Predictions of a model fitted to DFT (not calculations):

At the ML-r2SCAN+rVV10 level, C10H6Br4Cl2CoN2 (space group P-4b2) shows a bulk modulus B0 of 17.4 GPa.
According to ML-r2SCAN+rVV10, ML h-BN supported on Ni(111) has an ideal work of separation (unrelaxed) of 0.79 J/m^2.
At the ML-HSE06 level, BaP2O6 (space group P-31m) (remark: without LO-TO splitting) shows a highest optical phonon frequency at Γ of 983 cm^-1.
According to ML-r2SCAN+rVV10 with HSE06 band edges, Fm-3m PbTe(100) on I-42d CuBS2(101) has a band offset VBM(PbTe) − VBM(CuBS2) of 0.35 eV.
At the ML-r2SCAN level, the SrCaSi2(010) surface (space group Amm2) shows a surface formation energy of 0.64 J/m^2.
At the ML-r2SCAN level, the (111) surface of BaZrN2 (space group P4/nmm) (from the bulk band edges) shows an ionization energy of 2.87 eV.
At the ML-HSE06+SOC level, the In0.4375Al0.0625Ga0.5As–In0.4375Ga0.5625As heterointerface (substrate: InP(001)) (remark: this method failed a lab check) shows a band offset VBM(In0.4375Al0.0625Ga0.5As) − VBM(In0.4375Ga0.5625As) of -0.04 eV.
According to ML-r2SCAN+rVV10, amorphous Y57Hf43 oxynitride with 31% N (remark: a learned potential made the glass) has a mass density (ρ) of 7.07 g/cm3.
At the ML-r2SCAN level, CdGeTeO6 (space group P3_1) shows a mh* of 6.6 m_0.
At the ML-r2SCAN and r2SCAN+rVV10 level, Sr2CaZnSe4 (space group P2/m) shows a static dielectric constant of 18.5.
At the ML-r2SCAN+U level, Lu2NiTcO6 (space group P21/c) shows a shear modulus of 84 GPa.
At the ML-r2SCAN+rVV10 with HSE06 band edges level, a Rh(100) [Fm-3m] contact on CsPbF3(110) [Pm-3m] (remark: this method failed a lab check) shows an electron Schottky barrier of 1.90 eV.